Estimated by a model fitted to DFT

At the ML-predicted HSE06 hybrid DFT level, the Sb–Ga complex (Sb_Si–Ga_N) in beta-Si3N4 in #176 shows a binding energy (positive if they attract) (Ga_N(+1) + Sb_Si(+1) → Ga_N–Sb_Si(+2)) of 0.54 eV.

According to estimated HSE06 hybrid DFT, the N–Mo complex (N_O–Mo_Zr) in m-ZrO2 has a binding energy (positive if they attract) (Fermi level at mid-gap) of 1.26 eV.